Calculated results with some random noise added

| formula | symmetry | case | method | result |
|---|---|---|---|---|
| 4H-SiC | P63mc | complex of the C vacancy and a missing C atom | approximate HSE06 | 0/-1 level relative to the VBM 2.43 eV |
| m-HfO2 | - | W on Hf's site next to Zr on Hf's site | approximate HSE06 | pair binding energy at total charge +2 -0.02 eV |